formula	symmetry	system	theory	remark	result
In4SeS3	Pmn21	Sn on In's site	an ML model of the study of a defect (r2SCAN+rVV10, against HSE06's band edges)	further charges may be stable	defect formation energy for a midgap Fermi level, minimized over the allowed atomic chemical potentials 0.50 eV
crystalline Hf3TiC4 on amorphous HfSiO4 with 2 O/nm² between them	-	-	ML-r2SCAN	a learned potential made the glass; this method failed a lab check	eWF 3.93 eV
amorphous Ta73Sb27 oxynitride with 35% N	-	-	ML-HSE06	a learned potential made the glass	estimated bandgap with tail states 3.01 eV
BaBi5La2Pd15	P4/nmm, no. 129	(103) face	ML-RPBE	-	work function φ 3.68 eV
Co2MgO4	P21/c, no. 14	-	ML-r2SCAN+U	-	bulk modulus B_0 197 GPa
Na2AgAsTe4	Fddd	(001) surface	ML-r2SCAN+rVV10	-	γ_surf 0.25 J m⁻²
As3Be2Ge2N	C2, no. 5	nitrogen-on-arsenic antisite defect (NAs), defect formation energy minimized over growth conditions	ML-r2SCAN with HSE06 band edges	further charges may be stable	formation energy ΔE_f with the Fermi level at the center of the bandgap 2.54 eV
Mn3TiO8	Pm	-	ML-r2SCAN+U	-	hole effective mass 5.9 m_e
CaxPb1−xSnO3 (x = 0.5)/PbHfxTi1−xO3 (x = 0.5) heterojunction, (001) orientation, at the in-plane lattice constant of KNb0.25Sb0.75O3	-	-	an ML model of a dielectric-dependent hybrid + SOC	this method failed a lab check	band offset VBM(Ca0.5Pb0.5SnO3) − VBM(PbHf0.5Ti0.5O3) -0.26 eV
Zn4Te2SeS	I-42m	(102) surface, from the bulk band edges	ML-r2SCAN+rVV10	-	ionization energy 5.60 eV
Ce2Nb	I4/mmm	-	ML-r2SCAN	-	formation energy per atom 0.14 eV/atom
Zr	P63/mmc, no. 194	isolated Hf impurity	ML-r2SCAN	-	E_sol relative to the pure solute element 0.12 eV
Ni6S7SeZn2	Pca21, no. 29	-	ML-HSE06	-	estimated E_gap 1.26 eV
Li3Mg2AlO6	C2/m	-	ML-r2SCAN+U	-	hole effective mass 2.52 m_e
KTaO3/Sr0.5Ca0.5Sn0.25Ti0.75O3 heterojunction, (001) orientation, at the in-plane lattice constant of SrTiO3	-	-	an ML model of a dielectric-dependent hybrid + SOC	this method failed a lab check	band offset VBM(KTaO3) − VBM(Sr0.5Ca0.5Sn0.25Ti0.75O3) -0.16 eV
GeNa2O12Sc2Si3	R3, no. 146	-	ML-PBE0	-	ε_s 9.4
CeHf7O16	Fm-3m	-	ML-r2SCAN	-	ε_s 27.4
Zn0.9375Cd0.0625Se/In0.1875Al0.8125P on GaAs(001)	-	-	ML-HSE06 + SOC	this method failed a lab check	band offset VBM(Zn0.9375Cd0.0625Se) − VBM(In0.1875Al0.8125P) -0.10 eV
Al2O6Sr3	R3, no. 146	T = 300 K	ML-r2SCAN	-	κ_L (isotopically pure) 1.69 W/mK
AuIn3Sb2Se8	R3m, no. 160	-	ML-r2SCAN+rVV10	-	bulk modulus B_0 49.2 GPa
As7CoGe8P8	P1, no. 1	-	ML-r2SCAN	-	shear modulus μ 47.9 GPa
Tl(0001) on B-ended ScB2(11−21) (aluminium diboride structure)	-	-	ML-r2SCAN+rVV10	this method failed a lab check	work of separation W_sep 1.56 J m⁻²
Sm2Tc3Ga	P63/mmc	(10-11) surface	ML-r2SCAN	-	work function φ 2.96 eV
Ca3Cr	P-3, no. 147	neutral missing chromium atom (VCr), Cr-rich regime	ML-r2SCAN	-	energy of formation 0.58 eV
amorphous As30Si6S64	-	-	ML-r2SCAN+D3	a learned potential made the glass	formation energy per atom (ΔE_f) -0.16 eV/atom
Mg2GaAsN4	Pmn21	-	ML-HSE06 with spin-orbit coupling where it matters, over all directions	-	electron effective mass m* 0.267 m_e
Pd(111)–WSSe monolayer (Se side down) interface	-	-	ML-r2SCAN+rVV10 with HSE06 band edges	this method failed a lab check	barrier height Φ_Bn 1.27 eV
ordered Sc0.25Al0.75N	I-42m, no. 121	-	ML-r2SCAN	-	estimated E_gap 3.75 eV
HfSiS–SnSe2 monolayer interface	-	-	ML-r2SCAN+rVV10	-	work of separation without relaxation 0.26 J m⁻²
C19H14AsP	P-1	-	ML-r2SCAN+rVV10	-	hole effective mass 9.0 m_e
film of rhombohedral B6As(01-12) on tetragonal CuInS2(101)	-	-	ML-r2SCAN+rVV10 with HSE06 band edges	-	band offset VBM(B6As) − VBM(CuInS2) -0.88 eV
Bi4FeO9	P2/c	-	ML-r2SCAN, without spin-orbit coupling, over all directions	-	electron effective mass m* 1.65 m_e